crystal & space group & case & functional & remark & result \\
\hline
Rh4Zr3Te4 & Cm & N on Zr's site, in the growth that favours it most & ML-r2SCAN with HSE06 band edges & further charges may be stable & formation energy (E$_{F}$ = E$_{g}$/2) 4.73 eV \\
Ba$_{2}$SrO$_{3}$ & Immm & La replacing Ba, in the growth that favours it most & ML-r2SCAN with HSE06 band edges & further charges may be stable & formation energy (E$_{F}$ = E$_{g}$/2) -1.80 eV \\
RbK2AuO2 & Pnnm, #58 & V(O) defect, in the growth that favours it most & ML-r2SCAN with HSE06 band edges & further charges may be stable & formation energy (E$_{F}$ = E$_{g}$/2) 1.58 eV \\
Mg$_{2}$Ni$_{3}$O$_{8}$ & C2/m & Rh replacing Ni & an ML model of the study of a defect (r2SCAN, against HSE06's band edges, with one trapped carrier's self-interaction removed) & further charges may be stable & defect formation enthalpy at mid-gap E$_{F}$ under the growth conditions most favourable to the defect 0.20 eV \\
Bi7V3O18 & P1 & H on O's site, in the growth that favours it most & ML-r2SCAN with HSE06 band edges & further charges may be stable & formation energy (E$_{F}$ = E$_{g}$/2) 0.42 eV \\
Ba$_{2}$LaAg$_{5}$S$_{6}$ & C2/m & antisite Ba on the Ag sublattice, in the growth that favours it most & ML-r2SCAN with HSE06 band edges & further charges may be stable & formation energy (E$_{F}$ = E$_{g}$/2) 1.75 eV \\
Ti$_{2}$Ni$_{2}$InBi & I$\bar{4}$2d & Mg interstitial defect & an ML model of the study of a defect (r2SCAN, against HSE06's band edges) & further charges may be stable & defect formation enthalpy at mid-gap E$_{F}$ under the growth conditions most favourable to the defect 2.55 eV \\
GaSb & P6$_{3}$mc & Si replacing Ga, in the growth that favours it most & ML-r2SCAN+rVV10 with HSE06 band edges & further charges may be stable & formation energy (E$_{F}$ = E$_{g}$/2) 0.86 eV \\
BeZnSi$_{2}$As$_{4}$ & I$\bar{4}$ & P replacing As & an ML model of the study of a defect (r2SCAN, against HSE06's band edges) & further charges may be stable & defect formation enthalpy at mid-gap E$_{F}$ under the growth conditions most favourable to the defect 0.08 eV \\
C$_{15}$H$_{16}$INO & P$\bar{1}$ & native O interstitial, in the growth that favours it most & ML-r2SCAN with HSE06 band edges & further charges may be stable & formation energy (E$_{F}$ = E$_{g}$/2) 1.67 eV \\
Sr$_{8}$Hf$_{2}$CuO$_{12}$F & Pmmm & antisite Sr on the Cu sublattice, in the growth that favours it most & ML-r2SCAN with HSE06 band edges & further charges may be stable & formation energy (E$_{F}$ = E$_{g}$/2) 2.21 eV \\
ZnBeS$_{2}$ & Pmc2$_{1}$ & Ge replacing S & an ML model of the study of a defect (r2SCAN, against HSE06's band edges, with one trapped carrier's self-interaction removed) & further charges may be stable & defect formation enthalpy at mid-gap E$_{F}$ under the growth conditions most favourable to the defect 2.83 eV \\